Predictions of a model fitted to DFT for known or invented materials:

When a (21-32)-oriented surface of intermetallic LaV5 (P6/mmm, #191) is calculated with ML-r2SCAN, the surface energy is 1.58 J/m2.
When intermetallic IrPd4Au (R-3m, #166) is calculated with ML-r2SCAN, the estimated band gap is 0.00 eV.
When a (11-22)-oriented surface of NiSbAu2 (P63, #173) is calculated with ML-r2SCAN+rVV10, the work function is 4.81 eV.
We ran ML-PBEsol on Th2V4SiPt2N4 (R-3m, #166) and found that its estimated band gap is 0.00 eV.
We ran ML-r2SCAN with HSE06 band edges on ZnO (000-1) covered by RhPb2 (remark: this method failed a lab check) and found that its electron barrier is 0.80 eV.
We ran ML-r2SCAN on amorphous Zr70Al18Si8Hf4 oxide (remark: a learned potential made the glass) and found that its static dielectric constant is 19.1.
When a (100)-oriented surface of lutetium tungsten oxide LuW2O6 (Fd-3m, #227) is calculated with ML-RPBE, the adsorption energy of H by RPBE is -0.48 eV.
We ran ML-HSE06 with spin–orbit coupling on Al0.1875Ga0.8125As0.125Sb0.875/InAs on AlAs0.875Sb0.125(001) (remark: this method failed a lab check) and found that its hole barrier from the first layer into the second is 0.58 eV.
We ran ML-r2SCAN+rVV10 with HSE06 band edges on a film of LaVO4 (001) [P21/c] on InSb (110) [F-43m] and found that its valence offset (film less substrate) is -4.17 eV.
We ran ML-r2SCAN on a dilute solid solution of phosphorus in bcc Ni and found that its heat of solution from its element is -0.98 eV.
When Cr on Ga's site in ZnGa2O4 (Fd-3m) is calculated with ML-DD-RSH-CAM (remark: further charges may be stable), the transition level above valence band (+1/0) is 1.96 eV.
When a (041)-oriented surface of niobium selenide NbSe5 (Cmcm, #63) is calculated with ML-rev-vdW-DF2, the surface energy is 0.19 J/m2.
We ran ML-HSE06 on a (001)-oriented surface of SnLa2OS4 (Pbam, #55) (from the bulk band edges) and found that its ionization potential is 5.87 eV.
We ran ML-r2SCAN on Y in Al at 850 K and found that its free energy of segregation to grain boundaries is -0.90 eV.
When amorphous CoSiH (atomic ratio Co:Si:H = 53:37:10, 2.249 g/cc) is calculated with ML-r2SCAN+rVV10 (remark: a learned potential made the glass), the Young's modulus is 190 GPa.
We ran ML-r2SCAN on Ba11Ra4Sr3O18 (Pm-3m) and found that its shear modulus is 39.6 GPa.